Rough figures, taken from calculations and perturbed at random

monoclinic ZrO2 [P21/c], Cl on O's site next to Si on Zr's site by approximate HSE06 hybrid DFT (remark: the host may rearrange around Cl_O–Si_Zr(+3)) -> transition level above valence band (+3/+1) 0.3 eV
Si, substitutional platinum next to substitutional carbon (Pt(Si)–C(Si)) by approximate HSE06 hybrid DFT -> transition level above valence band (0/-1) 0.77 eV
HfZrO4 [Pc], N on O's site next to Ti on Hf's site, an ordered alloy by approximate HSE06 hybrid DFT -> transition level above valence band (+3/+1) 2.29 eV
A-La₂O₃, strontium-on-lanthanum substitution next to a hafnium-on-lanthanum substitution (Sr(La)–Hf(La)) by approximate HSE06 hybrid DFT -> transition level above valence band (+1/0) 0.69 eV
tungstenite (WS₂) [P6₃/mmc], rhenium-on-tungsten substitution next to a chlorine-on-sulfur substitution (Re(W)–Cl(S)) by approximate HSE06 hybrid DFT (remark: at or just beyond a band edge in HSE06) -> transition level above valence band (+2/+1) -0.23 eV
sapphire (Al₂O₃), zinc-on-aluminum substitution next to a chlorine-on-oxygen substitution (Zn(Al)–Cl(O)) by approximate HSE06 hybrid DFT (remark: at or just beyond a band edge in HSE06) -> transition level above valence band (0/-2) 8.29 eV
monoclinic Ga₂O₃, titanium-on-gallium substitution next to a hafnium-on-gallium substitution (Ti(Ga)–Hf(Ga)) by approximate HSE06 hybrid DFT -> transition level above valence band (+2/+1) 3.33 eV
GaN, lithium-on-gallium substitution next to a boron-on-gallium substitution (Li(Ga)–B(Ga)) by approximate HSE06 hybrid DFT (remark: the host may rearrange around B_Ga–Li_Ga(+2); the host may rearrange around B_Ga–Li_Ga(+1)) -> transition level above valence band (+2/+1) 0.07 eV
Ge, substitutional indium next to substitutional aluminum (In(Ge)–Al(Ge)) by approximate HSE06 hybrid DFT -> transition level above valence band (0/-1) 0.17 eV
monoclinic HfO₂, magnesium-on-hafnium substitution next to a lutetium-on-hafnium substitution (Mg(Hf)–Lu(Hf)) by approximate HSE06 hybrid DFT (remark: the host may rearrange around Lu_Hf–Mg_Hf(0); the host may rearrange around Lu_Hf–Mg_Hf(-1)) -> transition level above valence band (0/-1) 0.98 eV
cubic Y₂O₃, silicon-on-yttrium substitution next to a fluorine-on-oxygen substitution (Si(Y)–F(O)) by approximate HSE06 hybrid DFT -> transition level above valence band (-1/-2) 5.44 eV
HfSiO₄ [I4₁/amd], hydrogen at an interstitial site next to an oxygen monovacancy (Hᵢ–V(O)) by approximate HSE06 hybrid DFT (remark: the atom fills the vacancy) -> transition level above valence band (+3/+1) 2.23 eV
h-BN, boron on the nitrogen site next to boron on the nitrogen site (B(N)–B(N)) by approximate HSE06 hybrid DFT -> transition level above valence band (-1/-2) 4.98 eV
alpha-quartz GeO2 [P3121], Y on Ge's site next to a vacancy of O by approximate HSE06 hybrid DFT (remark: a lower state of Y_Ge–v_O(+2) may be missing) -> transition level above valence band (+2/+1) 0.94 eV
wurtzite ZnO [P63mc], Li on Zn's site next to a vacancy of Zn by approximate HSE06 hybrid DFT -> transition level above valence band (-2/-3) 1.98 eV
MgO [Fm-3m], Ga on Mg's site next to a vacancy of O by approximate HSE06 hybrid DFT -> transition level above valence band (+3/+2) 2.01 eV
cassiterite (SnO₂), tin monovacancy next to a fluorine-on-oxygen substitution (V(Sn)–F(O)) by approximate HSE06 hybrid DFT (remark: F_O–v_Sn can rearrange into a lower defect) -> transition level above valence band (-2/-3) 2.17 eV
quartz (SiO₂) [P3₂21], silicon monovacancy next to a sulfur-on-oxygen substitution (V(Si)–S(O)) by approximate HSE06 hybrid DFT (remark: S_O–v_Si(-4) may not be converged) -> transition level above valence band (-2/-4) 6.95 eV
AlN, oxygen-on-nitrogen substitution next to a calcium-on-aluminum substitution (O(N)–Ca(Al)) by approximate HSE06 hybrid DFT -> transition level above valence band (+1/0) 0.58 eV
cubic In₂O₃, silicon-on-indium substitution next to an aluminum-on-indium substitution (Si(In)–Al(In)) by approximate HSE06 hybrid DFT -> transition level above valence band (+2/+1) 0.39 eV
4H-SiC, oxygen-on-carbon substitution (O(C)) by approximate HSE06 hybrid DFT -> transition level above valence band (+2/+1) 1.91 eV